Estimated by a model fitted to DFT

ML-predicted HSE06 run on wurtzite GaN, nearest-neighbor pair of a N_i interstitial and a Sn atom occupying a Ga site finished: binding energy for Sn_Ga(+1) + N_i(0) → Sn_Ga–N_i(+1) = -0.13 eV
surrogate HSE06 run on polar orthorhombic HfO2, nearest-neighbor pair of Si on the O site and substitutional N on the O sublattice (remark: shallow levels aren't counted) finished: -1/-3 charge-state transition energy above the VBM = 4 eV
ML-predicted HSE06 run on crystalline InGaZnO4, with Ga and Zn ordered in rows, one Hf atom in place of a host In atom in the first coordination shell of one Ge atom in place of a host Zn atom finished: binding energy for Ge_Zn(+2) + Hf_In(+1) → Ge_Zn–Hf_In(+3) = -0.46 eV
ML-HSE06 run on bixbyite In2O3, Mo substituting for In as a nearest neighbour of one As atom in place of a host In atom finished: binding energy when E_F lies at the conduction band's bottom = 0.43 eV
ML-HSE06 run on theta-Al2O3 [C2/m], interstitial Cr next to interstitial vanadium (V, which isn't a vacancy) (remark: shallow levels aren't counted) finished: charge-state transition level (4+/5+) referenced to the VBM = 0.55 eV
ML-predicted r2SCAN run on InP [F-43m], Mo_int^+3, zinc-blende finished: hopping barrier for long-range diffusion = 1.72 eV
estimated r2SCAN run on TiN [Fm-3m], Pd on N moving with a neighbouring V_N, rock-salt finished: migration barrier = 3.35 eV
ML-estimated HSE06 run on hexagonal La2O3, vacant lanthanum site next to a Co_i interstitial (remark: shallow levels aren't counted) finished: ε(+2/0) above the valence band maximum = 1.14 eV
ML-predicted HSE06 run on 2H-MoS2 [P63/mmc], Si on Mo's site next to Ta on Mo's site finished: binding energy (attraction positive) for Si_Mo(-2) + Ta_Mo(-1) → Si_Mo–Ta_Mo(-3) = -0.85 eV
surrogate HSE06 run on β-Ga2O3 [C2/m], strontium at a gallium site beside indium on the gallium site finished: binding energy for E_F pinned at the conduction band's bottom = -0.04 eV
ML-estimated HSE06 run on β-Si3N4 [P63/m], In_Si-Y_Si complex finished: stabilization energy of the pair in In_Si(-1) + Y_Si(0) → In_Si–Y_Si(-1) = 0.11 eV
ML-predicted HSE06 run on zinc-blende ZnTe, interstitial Fe next to interstitial O finished: binding energy (attraction positive) for Fe_i(0) + O_i(0) → Fe_i–O_i(0) = 0.3 eV